Neural-network predictions for possibly hypothetical materials (not simulated directly)

Calculations on Ho₁₁Pu₁₁Ti₃Hg₅(13̄1) surface (P1, triclinic) with ML-r2SCAN yield an adsorption energy of S by r2SCAN of -3.79 eV. Calculations on the (100) surface of ScRuH3 (Pm-3m) with ML-BEEF-vdW, on RPBE's structures yield an adsorption energy of C by BEEF-vdW of 2.36 eV.